Output of a DFT surrogate for possibly hypothetical materials:

crystal & symmetry & functional & shear elastic modulus [GPa] \\
\hline
NbMnGe & Pnma & ML-DFT (PBEsol) & 92 \\
Mg2Ag2SbTe & P-4m2 & ML-DFT (r2SCAN) & 18.0 \\
Mn2V3CrGeO12 & P-4 & ML-r²SCAN+U & 60 \\
ZnPt3O8 & R-3m & ML-r²SCAN+rVV10 & 41.5 \\
Ge2Se3 & R-3m & ML-r²SCAN+D4 & 14.4 \\
SrBa2SnTe4 & Pmm2 & ML-DFT (r2SCAN) & 16.8 \\
Y6Ac2O10NF & P2/m & ML-DFT (r2SCAN) & 61 \\
MgCsSb & F-43m & ML-r²SCAN+rVV10 & 14.2 \\